Machine-learning estimates for known or invented materials (not simulated directly):

Nb$_2$O$_9$Sn$_4$ (P2$_1$/c), paired Sn-on-Nb and Nb-on-Sn antisites, charge: 0; ML-DFT (r2SCAN); energy required to interchange two atoms on nearby lattice sites 1.92 eV
Sb$_3$W$_4$ (Cm), paired Sb-on-W and W-on-Sb antisites, charge: 0; ML-DFT (r2SCAN); energy required to interchange two atoms on nearby lattice sites 2.88 eV
O$_3$RaRu (P6$_3$/mmc), paired Ra-on-Ru and Ru-on-Ra antisites, charge: 0; ML-DFT (r2SCAN); energy required to interchange two atoms on nearby lattice sites 7.18 eV
RuTcV$_4$ (Cmmm), paired Ru-on-V and V-on-Ru antisites, charge: 0; ML-DFT (r2SCAN); energy required to interchange two atoms on nearby lattice sites 0.62 eV
C$_3$Ge$_{21}$Hf$_{37}$Nb$_2$ (Pmmn), paired Ge-on-Hf and Hf-on-Ge antisites, charge: 0; ML-DFT (r2SCAN); energy required to interchange two atoms on nearby lattice sites 2.96 eV
B$_4$Ga$_3$Zr (P6$_3$/m), paired B-on-Ga and Ga-on-B antisites, charge: 0; ML-DFT (r2SCAN); energy required to interchange two atoms on nearby lattice sites 2.20 eV
GdLa$_3$S$_6$ (R$\bar{3}$), paired Gd-on-La and La-on-Gd antisites, charge: 0; ML-DFT (r2SCAN); energy required to interchange two atoms on nearby lattice sites 0.12 eV
La2AuAlSe5 (Cmc21), Al and Au on each other's sites, charge: 0; ML-r2SCAN+rVV10; energy required to interchange two atoms on nearby lattice sites 0.92 eV